Machine-learning estimates, not calculations

surrogate r2SCAN+rVV10 gives Fm-3m LaSb(100) on Fd-3m SrPd2(111) a work of separation of 1.45 J/m².
surrogate r2SCAN+rVV10 predicts that a film of LiTl(100) (Pm-3m) on TaN(100) (Fm-3m) has a work of separation of 1.17 J/m².
surrogate r2SCAN+rVV10 gives a film of TiGe2(010) (Fddd) on PdCu3(111) (Pm-3m) a work of separation of 2.81 J/m².
surrogate r2SCAN+rVV10 predicts that a film of BaSiO3(001) (P212121) on InSe(0001) (R3m) has a work of separation of 0.27 J/m².
surrogate r2SCAN+rVV10 gives a film of ScTe(10-10) (P63/mmc) on Ba2NF(01-12) (R-3m) (remark: this method failed a lab check: work of separation) a work of separation of 0.41 J/m².
surrogate r2SCAN+rVV10 predicts that a film of NbIr3(100) (Pm-3m) on LaZn(100) (Pm-3m) has a work of separation of 4.55 J/m².
surrogate r2SCAN+rVV10 predicts that Fm-3m KH(100) on F-43m ZnS(100) has a work of separation of 0.88 J/m².
surrogate r2SCAN+rVV10 gives P-31c Ti3O(0001) on P21/m ZrS3(001) (remark: this method failed a lab check: work of separation) a work of separation of 4.36 J/m².